Values estimated by a neural network for possibly hypothetical materials (not first-principles results):

La2GaPd in No. 11, (20-1)-oriented surface by ML-r²SCAN+rVV10 -> electron work function 2.88 eV
solid solution of palladium in rhodium at a temperature of 700 K by ML-DFT (r2SCAN) -> grain boundary segregation free energy -0.24 eV
In0.9375Al0.0625As0.9375Sb0.0625/In0.75Ga0.25As on GaSb(001) by ML-HSE06 + spin-orbit coupling (remark: this method failed a lab check) -> valence band offset Ev(In0.9375Al0.0625As0.9375Sb0.0625) − Ev(In0.75Ga0.25As) -0.04 eV
La8Zr8CN9 in No. 2 by ML-DFT (r2SCAN) -> modulus of elasticity in shear 57 GPa
C2/m Nb6C5(110) on Fm-3m LiF(100) by ML-r²SCAN+rVV10 with HSE06 band edges (remark: this method failed a lab check) -> n-SBH 4.71 eV
Al(110) contact to GaP(100) by ML-r²SCAN+rVV10 with HSE06 band edges (remark: this method failed a lab check) -> n-SBH 1.43 eV
LiMg2AgAs2 in No. 122, interstitial hydrogen atom (H_i) by an ML model of the study of a defect (r²SCAN+rVV10, against HSE06's band edges) (remark: further charges may be stable) -> energy of formation of the defect with the Fermi energy at the gap centre, in the growth limit that favours it 1.84 eV
LaSe(100)/ilmenite-type CaSnO3(10-14) stack, fit 2 by ML-r²SCAN+rVV10 (remark: this method failed a lab check) -> work of separation 1.66 J/m²
Mg(0001)/LiTa3O8(010) stack by ML-r²SCAN+rVV10 (remark: this method failed a lab check) -> work of separation 1.02 J/m²
K5ScO4 in No. 59 by ML-DFT (r2SCAN) -> hole effective mass mp* 9.0 m₀
SrLa3Be2As5 in Pm, Na on Sr's site by an ML model of the study of a defect (r²SCAN+rVV10, against HSE06's band edges) (remark: further charges may be stable) -> energy of formation of the defect with the Fermi energy at the gap centre, in the growth limit that favours it 0.44 eV
CaMn4O8 in No. 2 by ML-r²SCAN+U -> CBM effective mass 2.09 m₀
β-Al0.75In0.5Ga0.75O3/β-Al0.75Ga1.25O3 on β-Al0.75In0.25GaO3(−201) by an ML model of a dielectric-dependent hybrid + spin-orbit coupling (remark: this method failed a lab check) -> valence band offset Ev(β-Al0.75In0.5Ga0.75O3) − Ev(β-Al0.75Ga1.25O3) 0.41 eV
Pm-3m TbMg(100) on R-3m SnSb2Te4(0001) by ML-r²SCAN+rVV10 with HSE06 band edges (remark: this method failed a lab check; 4f levels left out) -> n-SBH 0.01 eV
Ac2HfS5 in No. 62 by ML-r²SCAN and r²SCAN+rVV10 -> static k value 17.9
Mg3WO6 in No. 148, tungsten-site vacancy (V_W), growth conditions most conducive to defect formation by ML-r²SCAN with HSE06 band edges (remark: further charges may be stable) -> energy of defect formation with the Fermi level at the gap centre 7.95 eV
NbVAg2Sb2Au2 in No. 156 by ML-r²SCAN+rVV10 -> predicted band-gap energy 0.00 eV
RbF(100) grown on ZnSe(110), fit 2 by ML-r²SCAN+rVV10 with HSE06 band edges -> valence band offset Ev(RbF) − Ev(ZnSe) -2.04 eV
W8N in P42/mnm, (100) surface by ML-DFT (r2SCAN) -> electron work function 4.92 eV
Ni2TeP in Pbcm by ML-DFT (r2SCAN) -> plasma frequency 4.35 eV
Ti4SnSb21C6 in P63/mmc, (11-24) surface by ML-DFT (r2SCAN) -> surface energy per unit area 0.49 J/m²
CaO2(001)/YbHg(110) stack by ML-r²SCAN+rVV10 (remark: this method failed a lab check) -> work of separation 5.07 J/m²
Pt3Sn(111)/1L-PtSe2 contact by ML-r²SCAN+rVV10 with HSE06 band edges (remark: this method failed a lab check) -> n-SBH 0.95 eV
amorphous Si0.73C0.18N0.09 (density 2.515 g/cm³) by ML-r²SCAN+rVV10 (remark: a learned potential made the glass) -> formation energy 0.09 eV per atom
SiTe2(01-11) contact to Rb3AuO(100) by ML-r²SCAN+rVV10 with HSE06 band edges (remark: this method failed a lab check) -> n-SBH 0.58 eV
Mo3Sc/ZrO2 by ML-DFT (r2SCAN) (remark: a learned potential made the glass; this method failed a lab check) -> effective work function 3.71 eV
Ag2Mg3Se4 in No. 72 by ML-r²SCAN+rVV10 -> hole effective mass mp* 0.81 m₀
In0.875Al0.125P0.9375Sb0.0625/In0.6875Al0.3125As on InP(001) by ML-HSE06 + spin-orbit coupling (remark: this method failed a lab check) -> valence band offset Ev(In0.875Al0.125P0.9375Sb0.0625) − Ev(In0.6875Al0.3125As) -0.22 eV
FrScTe2 in No. 166 by ML-r²SCAN+rVV10 -> hole effective mass mp* 0.46 m₀
NbP2 in No. 12, (20-1)-oriented surface by ML-DFT (PBEsol) -> surface energy per unit area 1.52 J/m²
V6Bi5 in No. 44, vanadium vacancy hopping, path: the easiest by ML-r²SCAN on a learned potential's paths -> Em 1.50 eV
MnCoRhAl in No. 216 by ML-DFT (r2SCAN) -> ΔHf -0.58 eV per atom